Wherever a method is named below, the value is a machine-learned estimate of what it would give, not a calculation or measurement. Some random noise has been added.

The surrogate r2SCAN+rVV10 functional places the work of separation (relaxed, with the impurity staying on whichever surface gives the lower energy) for the Rh(111)/α-cristobalite-type SiO2(111) interface with 12.4 atoms/nm² of B (remark: this method failed a lab check: a work of adhesion's change between two substrates) at 1.43 J/m².
With the surrogate r2SCAN functional, the work of separation (relaxed separated slabs minus the joined interface, per unit area, with the impurity on its preferred side) for the Al(001)/Mo2C(110) (ζ-Fe2N structure) junction incorporating 8.4e14 atoms/cm² of Mg (remark: not checked against measurements) works out to 2.0 J/m².
Evaluating the separation energy per unit area (after relaxation, impurity kept on the side that minimizes the energy) for Sn(100) on FeB-type HfSi(210) with H at a coverage of 1/3 ML where the two meet (remark: not checked against measurements) with surrogate r2SCAN gives 1.0 J/m².
What does surrogate r2SCAN give for the work of separation (relaxed separated slabs minus the joined interface, per unit area, with the impurity on its preferred side) of an interface holding 5.6e14 atoms/cm² of S between Pt(111) and ZrO2(001) (baddeleyite structure) (remark: not checked against measurements)? about 0.2 J/m2.
Entry for Pd(111) on wurtzite-type ZnO(11-20) with O at an areal density of 12.6 nm^-2 trapped beneath the film (remark: not checked against measurements): surrogate r2SCAN relaxed film-substrate work of separation = 0.90 J/m².
